Estimates, from a fitted model

Columns: ML-estimated total thermal conductivity [W/(m K)]; ML-estimated volume per atom [Å³]; ML-estimated Debye temperature θ_D [kelvin]; ML-estimated tensile modulus [GPa]; ML-estimated modulus of compression [gigapascals]
BaSbPbS3F, 0.67 25.5 191 42.1 28.5
NdBiSe2O, 1.42 23.9 198 75 64
trigonal LaMg2Bi2 (P-3m1), 3.84 31.3 218 64 40.8
CsTaTe3, 0.52 35.7 120 25.0 21.2
RbAg2I3, 0.164 37.7 94.8 13.6 11.3
LiCaBe2B2HO6, 3.60 9.55 636 116 82
trigonal Cr0.0102Ti1.0098S2 (P-3m1), 5.6 19.11 329 68 44.8
Sc0.08Al0.92N, 13.7 10.73 889 276 195
F-43m Zr1.12Rh0.0784Sb0.9Ir0.9016, 6.3 20.3 289 182 157
In0.95Al0.05Bi, 3.98 30.9 130 38.0 41.0
HfAs2H6O10, 1.90 11.18 341 56 36.6
HfCoSi, 6.3 14.48 386 267 180
Cu0.45Ag0.5In0.75Ho0.25Te2, 0.71 30.4 172 42.9 38.1
Dy2SrGa2O7, 2.86 12.51 478 197 160
KRuO2, 5.8 14.44 351 106 97
WAs6Pb6Se17, 0.54 26.1 168 39.6 35.5